Estimates for ideal, clean interfaces

* interface between Au (111) and YSi (111) (CrB type): ML-estimated r²SCAN+rVV10 (remark: this method has passed no lab check, and failed one on pairs that react) work of separation 2.24 J/m²
* Fe(110) on ScPO4(100) (zircon structure): ML-estimated r²SCAN+rVV10 (remark: this method failed a lab check: a work of adhesion's change between two substrates) work of separation 0.99 J/m²
* trigonal CaMg₂As₂ (0001) grown on cubic InP (111)A: ML-estimated r²SCAN+rVV10 work of separation 1.13 J/m²
* hexagonal Sc₅Si₃ (0001) grown on hexagonal AlB₂ (0001): ML-estimated r²SCAN+rVV10 work of separation 3.33 J/m²
* tetragonal TeO₂ (100) grown on rhombohedral InF₃ (011̄2): ML-estimated r²SCAN+rVV10 work of separation 0.36 J/m²
* R-3m CsICl2(11-20) on P4/nmm LaOF(101): ML-estimated r²SCAN+rVV10 work of separation 0.33 J/m²
* interface between Rh (111) and WO₃ (1̄01) (monoclinic tungsten trioxide type): ML-estimated r²SCAN+rVV10 (remark: this method failed a lab check: a work of adhesion's change between two substrates) work of separation 0.78 J/m²
* hexagonal CaAgAs (0001) grown on trigonal Ac₂O₃ (0001): ML-estimated r²SCAN+rVV10 work of separation 0.72 J/m²
* cubic Li₂S (110) grown on orthorhombic InS (100): ML-estimated r²SCAN+rVV10 work of separation 0.78 J/m²
* tetragonal NbAs (001) grown on cubic LuMg (111): ML-estimated r²SCAN+rVV10 work of separation 3.39 J/m²
* cubic GaAs (110) grown on rhombohedral CaGa₂As₂ (112̄0): ML-estimated r²SCAN+rVV10 work of separation 0.85 J/m²
* I4/m Ti4O5(100) on C2/m BiSe2(10-1): ML-estimated r²SCAN+rVV10 (remark: this method failed a lab check: work of separation) work of separation 2.27 J/m²
* cubic ScF₃ (110) grown on tetragonal AgInS₂ (110): ML-estimated r²SCAN+rVV10 work of separation 0.91 J/m²
* tetragonal ZrAl₃ (001) grown on orthorhombic Sr₃Sn₂O₇ (100): ML-estimated r²SCAN+rVV10 (remark: this method failed a lab check: work of separation) work of separation 1.62 J/m²
* cubic Au (100) grown on cubic Hg₃S₂Cl₂ (100): ML-estimated r²SCAN+rVV10 (remark: this method failed a lab check: work of separation) work of separation 0.83 J/m²
* interface between Ti (0001) and Ta-terminated TaN (101̄2) (tungsten carbide structure): ML-estimated r²SCAN+rVV10 (remark: this method has passed no lab check, and failed one on pairs that react) work of separation 4.23 J/m²
* hexagonal Lu (101̄0) grown on cubic Pt (100): ML-estimated r²SCAN+rVV10 work of separation 6.01 J/m²
* cubic LuIr₂ (111) grown on cubic TbZn (111): ML-estimated r²SCAN+rVV10 work of separation 4.56 J/m²
* interface between Hf (0001) and TiB (101) (FeB type): ML-estimated r²SCAN+rVV10 (remark: this method has passed no lab check, and failed one on pairs that react) work of separation 4.84 J/m²
* cubic Ca (111) grown on tetragonal NbTe₄ (100): ML-estimated r²SCAN+rVV10 work of separation 1.99 J/m²
* P21/c MoO2(100) on Fm-3m NiSi2(110): ML-estimated r²SCAN+rVV10 work of separation 1.47 J/m²
* rhombohedral PdCoO₂ (0001) grown on tetragonal NdOCl (001): ML-estimated r²SCAN+rVV10 (remark: this method failed a lab check: work of separation) work of separation 1.08 J/m²
* cubic LaNi₂ (100) grown on cubic Pb (100): ML-estimated r²SCAN+rVV10 work of separation 1.82 J/m²
* tetragonal ZrS (001) grown on cubic TbNiSb (110): ML-estimated r²SCAN+rVV10 (remark: this method failed a lab check: work of separation) work of separation 1.09 J/m²
* P42/mnm IrO2(100) on P42/nmc HfO2(001): ML-estimated r²SCAN+rVV10 (remark: this method failed a lab check: work of separation) work of separation 2.48 J/m²
* cubic LuPd (100) grown on rhombohedral BaSnF₆ (112̄0): ML-estimated r²SCAN+rVV10 (remark: this method failed a lab check: work of separation) work of separation 3.7 J/m²
* tetragonal ZnF₂ (110) grown on rhombohedral CuInO₂ (011̄2): ML-estimated r²SCAN+rVV10 work of separation 0.71 J/m²
* hexagonal Co (0001) grown on cubic TlCl (110): ML-estimated r²SCAN+rVV10 (remark: this method failed a lab check: work of separation) work of separation 0.91 J/m²
* 4H SiC (0001)A grown on hexagonal Zr₂N₂S (0001): ML-estimated r²SCAN+rVV10 work of separation 4.09 J/m²
* orthorhombic Ga (111) grown on tetragonal YPO₄ (100): ML-estimated r²SCAN+rVV10 (remark: this method failed a lab check: work of separation) work of separation 0.62 J/m²
* P6/mmm LaGa2(10-12) on I41/amd Mo2N(001): ML-estimated r²SCAN+rVV10 work of separation 2.59 J/m²
* rhombohedral AlF₃ (101̄1) grown on rhombohedral NaNO₃ (0001): ML-estimated r²SCAN+rVV10 work of separation 0.81 J/m²